Estimates for ideal, clean interfaces

Crystal	Theory	Remark	W_sep [J m⁻²]
trigonal BiPO₄ (0001) with a cubic Fe (110) overlayer	ML-r2SCAN+rVV10	this method failed a lab check: work of separation	1.27
cubic TlBr (110) with a fcc Pd (110) overlayer	ML-r2SCAN+rVV10	this method failed a lab check: work of separation	1.54
hexagonal YCuO₂ (112̄2) with a pyrite-type PtAs₂ (100) overlayer	ML-r2SCAN+rVV10	-	1.17
hexagonal Ta₄AlC₃ (0001) with a fcc Al (100) overlayer	ML-r2SCAN+rVV10	-	4.11
L21 Co₂FeAl (111) with a tetragonal MnIr (112) overlayer	ML-r2SCAN+rVV10	-	4.35
tetragonal RbN₃ (100) with a rhombohedral LaCuO₂ (011̄2) overlayer	ML-r2SCAN+rVV10	-	0.75
1:2 ordered perovskite Ba₃MgNb₂O₉ (112̄0) with an orthorhombic SrGd₂O₄ (001) overlayer	ML-r2SCAN+rVV10	-	1.96
trigonal Pd₃P₂S₈ (0001) with a tetragonal Ti₅Si₄ (100) overlayer	ML-r2SCAN+rVV10	this method failed a lab check: work of separation	1.78
antifluorite Rh₂P (110) with a tetragonal NbTe₄ (100) overlayer	ML-r2SCAN+rVV10	-	1.21
tetragonal Bi₂O₂Te (112) with a fcc Cu (100) overlayer	ML-r2SCAN+rVV10	this method failed a lab check: work of separation	1.26
P4/mmm Sr2Nb5O9(001) on I4/mcm Fe2B(101)	ML-r2SCAN+rVV10	-	2.13
rock salt-type LiCl (001) covered by CoAl (110)	ML-r2SCAN+rVV10	this method failed a lab check: a work of adhesion's change between two substrates	0.29